Machine-learning estimates for known or invented materials.

ML-r2SCAN gives hexagonal FeRhAgAu (P63/m) a spectral reflectance R(λ) at 550 nm of 61.3 %. ML-r2SCAN predicts that orthorhombic MgAlZnGa6 (Pmmm) has a spectral reflectance R(λ) at 550 nm of 87.2 %. ML-r2SCAN predicts that Ca2Al2Cu (Ibam) has a spectral reflectance R(λ) at 550 nm of 61.8 %. ML-r2SCAN predicts that tetragonal NiRu4Ga5 (P4/mmm) has a spectral reflectance R(λ) at 550 nm of 38.8 %. ML-r2SCAN predicts that tetragonal La6Mg7Sc2Co9 (P-4m2) has a spectral reflectance R(λ) at 550 nm of 58.3 %. ML-r2SCAN predicts that orthorhombic Ca4AlSn3 (Pmm2) has a spectral reflectance R(λ) at 550 nm of 45.6 %. ML-r2SCAN gives orthorhombic SrHf2Al (Pnma) a spectral reflectance R(λ) at 550 nm of 53.2 %. ML-r2SCAN gives monoclinic Ba2Co5Pd9Au6 (Pm) a spectral reflectance R(λ) at 550 nm of 55.6 %. ML-r2SCAN gives orthorhombic In3RhMg (Pmmn) a spectral reflectance R(λ) at 550 nm of 61.7 %. ML-r2SCAN predicts that tetragonal YRh4Ge4 (P42/nmc) has a spectral reflectance R(λ) at 550 nm of 50.1 %. ML-r2SCAN gives hexagonal TiNi4Pt (P6/mmm) a spectral reflectance R(λ) at 550 nm of 64.0 %. ML-r2SCAN gives Gd3AlGaTe2Ir (Amm2) a spectral reflectance R(λ) at 550 nm of 39.7 %. ML-r2SCAN predicts that orthorhombic Y4Sb3Te (Pmmm) has a spectral reflectance R(λ) at 550 nm of 36.7 %. ML-r2SCAN predicts that hexagonal Zr3Ni2CuAl3 (P-62m) has a spectral reflectance R(λ) at 550 nm of 58.3 %. ML-r2SCAN gives monoclinic SrLaGa3Ir2Ru (C2/m) a spectral reflectance R(λ) at 550 nm of 51.6 %. ML-r2SCAN predicts that orthorhombic Pt5ZnAl2 (Cmmm) has a spectral reflectance R(λ) at 550 nm of 61.4 %.